Properties predicted by machine learning for materials that may not exist

compound; theory; remark; threshold-voltage change (ΔVTH) [V]
amorphous SiO2/HfO2 with a mixed-oxide dipole layer (75% Mo, 25% Ga); ML-DFT (r2SCAN); "a learned potential made the glass; this method failed a lab check; the HfO2 is largely crystalline"; -0.110